# Estimates from a network trained on simulations

When a dilute W solute in Sn (space group Fd-3m) is calculated with ML-DFT (r2SCAN), the solution energy relative to the elemental solute is 3.76 eV. We ran ML-DFT (r2SCAN) on CoSi on SiGe(001) and found that its interfacial energy is 1.68 J m-2. When the (113) face of Ta6Hf5 (space group C2/m, monoclinic) is calculated with ML-r2SCAN+rVV10, the specific surface energy is 2.45 J m-2. When BeSeO4·4H2O (space group Cmce, orthorhombic) is calculated with ML-r2SCAN+rVV10, the valence-band hole effective mass is 7.7 m_0. When Pt3Sr on amorphous HfO2 is calculated with ML-DFT (r2SCAN) (remark: a learned potential made the glass; this method failed a lab check), the effective metal work function is 3.91 eV. When TlBaMg2VO4(PO4)2 (space group P-3, trigonal) is calculated with ML-DFT (r2SCAN) (remark: without LO-TO splitting), the highest-frequency Γ mode without LO–TO splitting is 1127 cm^-1. When monolayer PtTe2 in contact with TaC (100) is calculated with ML-r2SCAN+rVV10 with HSE06 band edges (remark: this method failed a lab check), the n-type barrier height is 0.53 eV. We ran ML-DFT (r2SCAN) on SrLi2GeSeS3 (space group P1) and found that its optical dielectric constant is 4.66.